Within ML-r²SCAN+rVV10, LiMgZrSi [F-43m] is found to have a shear modulus of 46.9 GPa.
Au6BaCu4Sn12Zn2 [#204] was studied in ML-r2SCAN meta-GGA, where its shear modulus equals 25.6 GPa.
the Ta-Nb-W-Mo compound Ta2NbW2Mo4 [#111] was studied in ML-r2SCAN meta-GGA, where its shear modulus equals 112 GPa.
Ba24CO36Zr5 [#147] was studied in ML-r2SCAN meta-GGA, where its shear modulus equals 35.7 GPa.
K3ReO2(CF)4 [P-1] was studied in ML-r2SCAN meta-GGA, where its shear modulus equals 8.2 GPa.
Within ML-r²SCAN+U, the zirconium ruthenium oxide Zr26RuO54 [#225] is found to have a shear modulus of 105 GPa.
Within ML-r2SCAN meta-GGA, the nickel beryllium silicide Ni4Be3Si [#166] is found to have a shear modulus of 78 GPa.
Cl2NiS4W2 [#164] was studied in ML-r²SCAN+rVV10, where its shear modulus equals 31.2 GPa.
Within ML-r2SCAN meta-GGA, Ti8AgAl2Pb4F4 [Pm] is found to have a shear modulus of 28.9 GPa.
the Sc-Rh-In compound Sc4RhIn3 [#123] was studied in ML-r2SCAN meta-GGA, where its shear modulus equals 38.3 GPa.
Ga2Ge3S8Sc24Te9 [#1] was studied in ML-r²SCAN+rVV10, where its shear modulus equals 51 GPa.
the zirconium ruthenium oxide Zr31RuO64 [#111] was studied in ML-DFT (PBEsol), where its shear modulus equals 68 GPa.
Within ML-r²SCAN+rVV10, Cd6AsPI6 [C2] is found to have a shear modulus of 8.7 GPa.
the Y-Mo-Zn compound Y3Mo2Zn [#123] was studied in ML-r2SCAN meta-GGA, where its shear modulus equals 33.1 GPa.
the Eu-Pt-Au-Al compound EuPtAuAl5 [#38] was studied in ML-r2SCAN meta-GGA, where its shear modulus equals 58 GPa.
NaIn2Te4 [P2/m] was studied in ML-r2SCAN meta-GGA, where its shear modulus equals 10.0 GPa.
Within ML-r2SCAN meta-GGA, the Ti-Rh-Zn-In compound TiRhZnIn [#216] is found to have a shear modulus of 32.1 GPa.
Within ML-r2SCAN meta-GGA, the Y-Al compound Y8Al [#139] is found to have a shear modulus of 23.6 GPa.
Within ML-r2SCAN meta-GGA, the yttrium titanium germanide YTiGe3 [#194] is found to have a shear modulus of 63 GPa.
Within ML-r²SCAN+rVV10, BiClI4 [#91] is found to have a shear modulus of 4.87 GPa.
Ba26O25 [Pmmm] was studied in ML-r2SCAN meta-GGA, where its shear modulus equals 31.7 GPa.
Y6MoO12 [R-3] was studied in ML-r2SCAN meta-GGA, where its shear modulus equals 72 GPa.
the calcium germanide Ca9Ge5 [#176] was studied in ML-r2SCAN meta-GGA, where its shear modulus equals 27.2 GPa.
Within ML-r²SCAN+rVV10, the Ca-Bi-Ru-Au compound Ca4Bi7RuAu4 [#189] is found to have a shear modulus of 17.0 GPa.